A fitted model's guesses for possibly hypothetical materials (not simulated directly):

At the ML-DFT-r2SCAN level, the (10-11) surface of SrGeTeO6 in P312 shows an IP of 6.82 eV. At the ML-DFT-r2SCAN level, VAu in P4/nmm shows an αV/3 at 300 K of 12.8 ppm/°C. At the ML-DFT-r2SCAN level, IrPdSb in P4/nmm, No. 129 shows a predicted E_gap of 0.00 eV. According to ML-DFT-r2SCAN, C₁₄H₁₄O₃P₂S in P-1, No. 2 has a mh* of 9.4 m_0. At the ML-DFT-r2SCAN level, La2Sb on 3C-SiC(110) shows an interface energy per unit area of 1.61 J/m². According to ML-DFT-r2SCAN, BaAlClO₆ in P312, No. 149 has a mh* of 5.1 m_0. At the ML model of a learned potential level, amorphous Ga16Si10S31Se43 shows a density of 3.32 g cm⁻³. According to ML-DFT-r2SCAN, the ZrO₂/OsSi interface (remark: a learned potential made the glass) has a rigid work of separation of 1.90 J/m².